Estimated by a model fitted to DFT

cubic Fe(100)/cubic NbO(100); estimated r2SCAN+rVV10; W_sep 5.47 J/m²
tetragonal Sr2Nb5O9(001)/tetragonal In(101); estimated r2SCAN+rVV10; W_sep 0.91 J/m²
tetragonal NbPd3(112)/SnSe(100) [Pnma]; estimated r2SCAN+rVV10 (remark: this method failed a lab check: work of separation); W_sep 1.56 J/m²
rhombohedral RbLuO2(0001)/tetragonal GeO2(100); estimated r2SCAN+rVV10; W_sep 0.56 J/m²
cubic YB6(110)/tetragonal CuInS2(101); estimated r2SCAN+rVV10 (remark: this method failed a lab check: work of separation); W_sep 1.63 J/m²
hexagonal NbN(10-10)/cubic Cu2O(110); estimated r2SCAN+rVV10 (remark: this method failed a lab check: work of separation); W_sep 1.39 J/m²
hexagonal Ho(10-11)/orthorhombic NiSi(111); estimated r2SCAN+rVV10; W_sep 3.63 J/m²
I4/mcm V5Si3(100) on F-43m InSb(100); estimated r2SCAN+rVV10 (remark: this method failed a lab check: work of separation); W_sep 2.68 J/m²